Estimates from a network trained on simulations for known or invented materials (not calculations).

Compound & Theory & Valence offset (film less substrate) [eV] \\
\hline
tetragonal Ga2Te5(101)/cubic Si(100) heterointerface & ML-r²SCAN+rVV10 with HSE06 band edges & -0.22 \\